# Learned estimates of DFT results for real and hypothetical materials (not first-principles results)

crystal & symmetry & theory & predicted VBM–CBM gap [eV] \\
\hline
Ca1 Cl2 O2 Pb2 & C2/m & ML-r²SCAN+rVV10 & 3.06 \\